Estimated by a model fitted to DFT

At the surrogate r2SCAN+rVV10 level, a LiZnN(110)/GeAsSe(001) junction shows a work of interfacial separation of 0.5 J/m^2.
According to surrogate r2SCAN+rVV10, C2/m CuAl(10-1) on P42/mnm MoO2(100) has a work of interfacial separation of 1.8 J/m^2.
At the surrogate r2SCAN+rVV10 level, a Cu2ZnSnSe4(001)/UO3(100) junction shows a work of interfacial separation of 0.8 J/m^2.
According to surrogate r2SCAN+rVV10, a CoGe(001)/CdZnTe2(112) [zincblende (110)] junction (remark: this method failed a lab check: work of separation) has a work of interfacial separation of 1.5 J/m^2.